ML-r²SCAN predicts that the ScTe$_5$(110) surface (P$\bar{1}$) has an E$_{vac}$ − E$_F$ of 5.1 eV. ML-r²SCAN gives Eu$_2$Mg$_6$PdRh$_5$Au$_2$ (F222) an elastic shear modulus of 40 GPa. ML-r²SCAN+rVV10 with HSE06 band edges gives Pm-3m YbIn(110) on R-3m Sb2Te3(0001) (remark: this method failed a lab check) an n-type Schottky barrier of -0.3 eV. ML-r²SCAN gives Pd$_{27}$In$_{13}$ (P1) a compression modulus of 146 GPa. ML-r²SCAN with HSE06's shift predicts that a-Zr$_{18.8}$Si$_{9.2}$Sr$_{5.4}$Hf$_5$O$_{41.9}$N$_{19.7}$ (remark: a learned potential made the glass; this method failed a lab check) has an estimated Tauc gap of 3.7 eV. an ML model of a dielectric-dependent hybrid + spin-orbit coupling gives β-Al0.5Ga1.5O3/β-Al0.5In0.25Ga1.25O3 on β-Sc2O3(010) (remark: this method failed a lab check) a ΔE$_c$ (β-Al$_{0.5}$In$_{0.25}$Ga$_{1.25}$O$_3$ relative to β-Al$_{0.5}$Ga$_{1.5}$O$_3$) of -0.2 eV. ML-r²SCAN gives Ba$_3$Ga$_2$ (Cmcm) a compression modulus of 18 GPa. ML-r²SCAN+U predicts that Ba$_4$InNbO$_8$ (Cmmm) has a m$_h$ of 2.6 mₑ.